Estimates for ideal, clean interfaces

Calculations on Pm-3n Nb3Te(100) on Pm-3m BaSnO3(100) with surrogate r2SCAN+rVV10 (remark: this method failed a lab check: work of separation) yield a work of separation of 3 J m⁻².
Calculations on the NbGa3(001)/Cu2MgSiS4(010) interface with surrogate r2SCAN+rVV10 (remark: this method failed a lab check: work of separation) yield a work of separation of 1.1 J m⁻².
Calculations on the Ga(100)/Se(10-10) interface with surrogate r2SCAN+rVV10 (remark: this method failed a lab check: work of separation) yield a work of separation of 0.5 J m⁻².
Calculations on the BaPd(010)/rhombohedral LaAlO3(10-14) interface with surrogate r2SCAN+rVV10 (remark: this method failed a lab check: work of separation) yield a work of separation of 0.8 J m⁻².
With surrogate r2SCAN+rVV10, we obtain for the IrSi(010)/bcc W(100) interface a work of separation of 4.6 J m⁻².
With surrogate r2SCAN+rVV10, we obtain for the Hf3Si2(100)/Pd4Se(100) interface a work of separation of 5.2 J m⁻².
Calculations on the Os(0001)/VSi2(0001) interface with surrogate r2SCAN+rVV10 (remark: this method has passed no lab check, and failed one on pairs that react) yield a work of separation of 5 J m⁻².
With surrogate r2SCAN+rVV10, we obtain for the Y2C(0001)/BaBr2(001) interface (remark: this method failed a lab check: work of separation) a work of separation of 0.8 J m⁻².
With surrogate r2SCAN+rVV10, we obtain for the CoSn(20-21)/LaMg3(111) interface a work of separation of 2.5 J m⁻².
With surrogate r2SCAN+rVV10, we obtain for the Hf2Ge(112)/CoSn(0001) interface a work of separation of 4.1 J m⁻².
Calculations on the ThOS(001)/Cu2ZnSnS4(001) interface with surrogate r2SCAN+rVV10 yield a work of separation of 0.8 J m⁻².
With surrogate r2SCAN+rVV10, we obtain for the Ni(111)/V2C(110) interface (remark: this method has passed no lab check, and failed one on pairs that react) a work of separation of 4.2 J m⁻².